Estimated by a model fitted to DFT

1. P63/mmc Ti2AlN(0001) on Pnma Ni2Si(100): ML-estimated r2SCAN+rVV10 ideal work of separation 4.8 J/m²